Estimates, from a fitted model

compound | ML-estimated band-gap energy [eV]
SnAu₂O₃F₂ is 1.77
Sr₀.₀₃Ba₂.₉₇CeRu₂O₉ (space group P6₃/mmc) is 0.76
SrFCl₀.₂Br₀.₈ is 6.98
magnesium gallium erbium selenide Mg₂Ga₀.₅Er₁.₅Se₅ is 2.31
K₂AlAs₃Sn₂O₁₃ is 4.17
potassium vanadium lithium oxide KV₄Li₁₁O₁₆ is 3.77
LaZnTeO is 2.28
BiS₀.₉Se₀.₁Cl is 1.82
cesium holmium magnesium sulfide CsHoMgS₃ is 3.62
Li2Pt(IO3)6 is 2.46
Cs2SnBr1.25Cl4.75 (space group Fm-3m) is 4.11
Cs₁.₉₂Rb₀.₀₈NaVCl₆ is 2.62
barium gadolinium oxide Ba₄Gd₂O₇ is 4.46
Ag2SrSnS4 is 1.59
AlSi₆AgSe₅S₉ is 2.75
KIn(GeSe₃)₂ is 2.19
zirconium hafnium tungsten oxide Zr₀.₉₇Hf₀.₀₃W₂O₈ is 4.04
KEr₀.₉₉Y₀.₀₁ZnTe₃ is 1.74
B₄Cs₂O₉Si is 6.94
Cd(AsS₂)₂ is 2.15
Ga₂Ti₀.₂Sn₀.₈GeSe₆ is 1.68
Cs₂S₃Te is 2.40
K0.92Rb0.08CoF3 (space group Pm-3m) is 4.68
Si₀.₀₁Ge₀.₉₉CdIn₂N₄ is 1.49
YS₀.₀₄Se₀.₉₆I is 2.82
Rb6InTa3S14 is 2.46
Cr₄P₆N₁₂S is 2.36
barium bismuth indium sulfide BaBi₀.₉₄In₀.₀₆S₃ is 1.37
Cs₀.₀₅Rb₁.₉₅TeBr₆ is 2.05
C₀.₅₃Cd₀.₄₇ is 1.46
europium beryllium antimonide EuBe₂Sb₂ is 0.59
zinc cadmium tungsten oxide Zn₀.₄₄Cd₀.₅₆WO₄ is 3.82